Estimated by a model fitted to DFT

* R-3m AgScO2(11-20) on I-42m Cu2CdGeTe4(103): ML-predicted r2SCAN+rVV10 work of separation 0.9 J/m²
* scandium nitride (100)/ScPtSb(100) interface: ML-predicted r2SCAN+rVV10 work of separation 1.1 J/m²
* diplatinum silicide (112)/copper tantalum selenide (100) interface: ML-predicted r2SCAN+rVV10 (remark: this method failed a lab check: work of separation) work of separation 1 J/m²
* Ta₃AlC₂(0001)/barium antimonate (101̄1) interface: ML-predicted r2SCAN+rVV10 (remark: this method failed a lab check: work of separation) work of separation 3.2 J/m²
* P6/mmm LaCu2(10-11) on I-4 Zr3Te(110): ML-predicted r2SCAN+rVV10 work of separation 2.8 J/m²
* zinc(0001) on a dinickel silicide (101) substrate: ML-predicted r2SCAN+rVV10 (remark: this method has passed no lab check, and failed one on pairs that react) work of separation 2.4 J/m²
* ScPt(110)/zirconium disilicide (001) interface: ML-predicted r2SCAN+rVV10 work of separation 2.5 J/m²
* cesium lead fluoride (100)/silicon(111) interface: ML-predicted r2SCAN+rVV10 work of separation 1.2 J/m²
* iridium oxide (100)/Ti₃B₄(001) interface: ML-predicted r2SCAN+rVV10 work of separation 5.4 J/m²
* I41md NbP(001) on P4/nmm LaSF(001): ML-predicted r2SCAN+rVV10 (remark: this method failed a lab check: work of separation) work of separation 2.2 J/m²
* platinum(100)/AlO₂H(100) interface: ML-predicted r2SCAN+rVV10 (remark: this method failed a lab check: work of separation) work of separation 0.5 J/m²
* cerium(111) on a tungsten disilicide (110) substrate: ML-predicted r2SCAN+rVV10 (remark: this method has passed no lab check, and failed one on pairs that react) work of separation 3.1 J/m²
* YAg(100)/Ti₂Se(100) interface: ML-predicted r2SCAN+rVV10 work of separation 2.8 J/m²
* aluminum arsenide (111)B/lead iodide (0001) [4H polytype] interface: ML-predicted r2SCAN+rVV10 work of separation 0.3 J/m²
* indium antimonide (100)/strontium zinc oxide (101) interface: ML-predicted r2SCAN+rVV10 work of separation 1 J/m²
* I4/m Ti5Te4(100) on I4/mcm Nb5Ge3(101): ML-predicted r2SCAN+rVV10 work of separation 1.6 J/m²
* Fm-3m TaC(100) on R-3m AgInO2(01-12): ML-predicted r2SCAN+rVV10 (remark: this method failed a lab check: work of separation) work of separation 2.1 J/m²
* I41/amd YSi2(001) on R-3m AgScO2(0001): ML-predicted r2SCAN+rVV10 (remark: this method failed a lab check: work of separation) work of separation 2 J/m²
* ScPd₃(111)/Bi₂Te₂Se(0001) interface: ML-predicted r2SCAN+rVV10 (remark: this method failed a lab check: work of separation) work of separation 1.3 J/m²
* Pm-3n Nb3Ge(100) on P4/nmm SmSF(001): ML-predicted r2SCAN+rVV10 (remark: this method failed a lab check: work of separation) work of separation 2 J/m²
* CuZn(110) on a lanthanum oxyorthosilicate (100) substrate: ML-predicted r2SCAN+rVV10 (remark: this method failed a lab check: a work of adhesion's change between two substrates) work of separation 0.8 J/m²
* Pm-3m MgAg(110) on Fm-3m CaF2(110): ML-predicted r2SCAN+rVV10 (remark: this method failed a lab check: work of separation) work of separation 0.7 J/m²
* Im-3m Cr(110) on I4/mcm Hf2Si(211): ML-predicted r2SCAN+rVV10 work of separation 3.6 J/m²
* cobalt monoboride (001)/magnesium silicon arsenide (100) interface: ML-predicted r2SCAN+rVV10 (remark: this method failed a lab check: work of separation) work of separation 2.5 J/m²